Estimated by a model fitted to DFT

With ML-predicted r2SCAN+rVV10, we obtain for a WSi<sub>2</sub> (110)/Zr<sub>3</sub>Al<sub>3</sub>C<sub>5</sub> (0001) junction a work of separation of 2.9 J/m².
With ML-predicted r2SCAN+rVV10, we obtain for a CoSn<sub>2</sub> (101)/HfB<sub>12</sub> (110) junction a work of separation of 2.6 J/m².